Estimated by a model fitted to DFT

Crystal; Space group; Case; Theory; Remark; Result
monoclinic ZrO2; P21/c; Hf on Zr's site next to Li on Zr's site; ML-HSE06; shallow levels aren't counted; (-1/-3) level measured from the valence band maximum 1.71 eV
bixbyite In2O3; -; complex of a C_O substitution and a cobalt interstitial; estimated HSE06; shallow levels aren't counted; +1/0 ionization level above the VBM 2.49 eV
orthorhombic Si2N2O; -; single S atom replacing N and one Be atom in place of a host Si atom side by side; surrogate HSE06; shallow levels aren't counted; transition level above valence band (-1/-3) 6.53 eV
tetragonal SrTiO3; -; In on Sr's site next to a vacancy of Ti; ML-predicted HSE06; shallow levels aren't counted; thermodynamic +1/-3 level above the valence band 1.2 eV